Estimated by a model fitted to DFT

* ZnS (space group F-43m), Ru migration by the interstitial mechanism, zinc-blende, charge 0: ML-DFT (r2SCAN) migration barrier 0.97 eV
* magnesium monoxide (MgO), diffusion of interstitial Fe, 1+ charge state: surrogate DFT (r2SCAN) migration barrier 0.29 eV
* ZrO2 (space group P21/c), Ta migration by the interstitial mechanism, monoclinic, charge +3: ML-estimated DFT (r2SCAN) migration barrier 2.37 eV
* beryllium monoxide (BeO) (space group P6₃mc, hexagonal), diffusion of interstitial Fe, wurtzite, 3+ charge state: surrogate DFT (r2SCAN) migration barrier 1.66 eV
* yttrium aluminium garnet (Y₃Al₅O₁₂) (space group Ia3̄d, cubic), diffusion of interstitial In, garnet, 1+ charge state: ML-predicted DFT (r2SCAN) migration barrier 0.71 eV
* CaF2 (space group Fm-3m), Al migration by the interstitial mechanism, fluorite-type, charge -1: ML-predicted hybrid DFT (HSE06) migration barrier 0.98 eV
* indium monophosphide (InP), diffusion of interstitial Pt, 2+ charge state: surrogate hybrid DFT (HSE06) migration barrier 1.13 eV
* ZnO (space group P63mc), Ru migration by the interstitial mechanism, wurtzite, charge +2: estimated DFT (r2SCAN) migration barrier 1.6 eV
* columbium (Nb), vacancy-mediated La diffusion on the Nb sublattice: ML-estimated DFT (r2SCAN) migration barrier 1.33 eV
* SiC (space group F-43m), N migration by the vacancy mechanism, 3C, on Si's site, paired with a vacancy of Si, charge +2: ML-estimated DFT (r2SCAN) migration barrier 6.98 eV
* scandium(III) oxide (Sc₂O₃) (space group Ia3̄, cubic), vacancy-mediated Br diffusion on the O sublattice, bixbyite, 1- charge state: surrogate DFT (r2SCAN) migration barrier 3.24 eV
* hafnium zirconate (HfZrO₄) (space group Pc, monoclinic), diffusion of interstitial Ta, ordered ferroelectric, 5+ charge state: estimated hybrid DFT (HSE06) migration barrier 2.57 eV
* nickel (Ni), vacancy-mediated Ru diffusion on the Ni sublattice: ML-DFT (r2SCAN) migration barrier 1.44 eV
* aluminium arsenide (AlAs), diffusion of interstitial He, neutral charge state: surrogate hybrid DFT (HSE06) migration barrier 0.81 eV
* Ga2O3 (space group C2/m), Ba migration by the vacancy mechanism, β-phase, on Ga's site, paired with a vacancy of Ga, charge -4: estimated hybrid DFT (HSE06) migration barrier 2.43 eV
* TaN (space group P-6m2), B migration by the vacancy mechanism, WC-type, on Ta's site, paired with a vacancy of Ta: estimated DFT (r2SCAN) migration barrier 3.35 eV
* SiO2 (space group P3221), F migration by the interstitial mechanism, α-quartz, charge +1: surrogate hybrid DFT (HSE06) migration barrier 1.56 eV
* hafnium dioxide (HfO₂) (space group Pca2₁, orthorhombic), diffusion of interstitial N, polar orthorhombic, 3- charge state: ML-predicted DFT (r2SCAN) migration barrier 1.33 eV
* aluminium oxide (Al₂O₃) (space group C2/m, monoclinic), vacancy-mediated Mn diffusion on the Al sublattice, θ-phase, 1+ charge state: ML-predicted DFT (r2SCAN) migration barrier 2.98 eV
* yttrium(III) oxide (Y₂O₃) (space group Ia3̄, cubic), diffusion of interstitial N, bixbyite, 1+ charge state: ML-predicted DFT (r2SCAN) migration barrier 1.59 eV
* Si (space group Fd-3m), C migration by the interstitial mechanism, diamond-cubic, charge -1: estimated hybrid DFT (HSE06) migration barrier 0.57 eV
* lanthanum aluminum oxide (LaAlO₃) (space group R3̄c, rhombohedral), diffusion of interstitial Y, rhombohedral, 3+ charge state: surrogate DFT (r2SCAN) migration barrier 2.32 eV
* GaInAs₂ (space group P4̄m2, tetragonal), diffusion of interstitial Mo, ordered zinc-blende, neutral charge state: ML-DFT (r2SCAN) migration barrier 0.73 eV
* indium sesquioxide (In₂O₃) (space group Ia3̄, cubic), diffusion of interstitial Mo, bixbyite, 3+ charge state: ML-DFT (r2SCAN) migration barrier 1.77 eV